Formula; Space group; System; Method; Remark; Result
Ag6SnGe2S9; P-1; -; ML-r²SCAN; -; E_form -0.30 eV atom⁻¹
EuCu4As2; R-3m; (01-12)-oriented surface; ML-r²SCAN; -; surface energy γ 0.95 J/m2
(ClH4)4P4S8·2H2O; Pbam; -; ML-HSE06; -; estimated band gap 4.52 eV
Mn5Co; Cmmm; (010)-oriented surface; ML-RPBE; -; ΔE_ads(COOH) at the RPBE level -1.25 eV
Co5Ni6Pd; Cmmm; -; ML-r²SCAN; -; unscreened plasma frequency 6.21 eV
ThCoAs; F-43m; -; ML-r²SCAN; -; effective mass of a hole (m*h) 0.76 mₑ
amorphous Hf87Si13 oxynitride with 50% N; -; -; ML-r2SCAN with HSE06's shift; "a learned potential made the glass; this method failed a lab check"; estimated Eg (Tauc) 3.38 eV
LaYBr2H4; C2; (001)-oriented surface; ML-r²SCAN; -; IP 6.09 eV